POF₄ [P2₁2₁2₁, #19] by ML-r²SCAN with spin–orbit coupling -> conduction spin splitting 0.0 meV
ZnMg₂O₃ [P3̄m1, #164], Zn-site Al (Al_Zn) by ML-HSE06 (remark: further charges may be stable) -> transition level below conduction band (+1/0) 0.00 eV
Cr₂Ba₃Se₆ [R3̄c, #167] by ML-r²SCAN -> electron density of states mass 4.8 m_e
Sr2Li3ReTe2O13 [Cm], at 300 K by ML-r²SCAN -> four phonon percent of heat carrying phonons scattering 14.1
ThSrNa₂Se₄ [P1, #1] by ML-r²SCAN+rVV10 shifted to the HSE06 gap -> predicted onset above band gap 0.435 eV
ZrAl₂GaMgN₅ [P1̄, #2], at T = 300 K by ML-r²SCAN -> lattice thermal conductivity (c) 21.1 W/(m K)
Nb5Ba6Ge [Immm] by ML-r²SCAN -> resistivity times mean free path 41.4 ×10⁻¹⁶ Ω m²
Be3Zn3S2O4 [P1], at 300 K by ML-r²SCAN -> four phonon percent of heat carrying phonons scattering 5.9